Surrogate-model predictions

m-ZrO$_2$, W-for-Zr substitution paired with Cl in an interstitial position by surrogate hybrid DFT (HSE06) (remark: shallow levels aren't counted) → transition level ε(3+/2+) measured from the VBM 2 eV